# ML estimates for materials that may not exist

ML-DFT-r2SCAN run on Co17La2 (R-3m, No. 166) finished: formation energy = 0.01 eV/atom
ML-DFT-r2SCAN run on Ru13Mn3 (Amm2, No. 38) finished: plasma frequency = 3.76 eV
an ML model of a dielectric-dependent hybrid + spin-orbit coupling run on KxNa1−xTaO3 (x = 0.5)/NaNbxSb1−xO3 (x = 0.75) heterostructure, (001) orientation, at the in-plane lattice constant of Ba0.5Pb0.5TiO3 (remark: this method failed a lab check) finished: electron barrier from the first layer into the second = -0.41 eV
ML-DFT-r2SCAN run on Y4N (I4/m, No. 87) finished: plasma frequency = 2.02 eV
ML-DFT-HSE06 run on Ba3PN (Pm-3m, No. 221) finished: electronic permittivity = 8.1
ML-r2SCAN0 run on PtZn3O5 (Pmma, No. 51) finished: static dielectric constant = 10.8
ML-DFT-r2SCAN run on TaGaZn2N4 (I-4, No. 82) finished: bulk modulus = 173 GPa
ML-r2SCAN+rVV10 with HSE06 band edges run on F-43m ZnTe(100) on F-43m DyNiSb(110) (remark: 4f levels left out) finished: valence offset (film less substrate) = -0.76 eV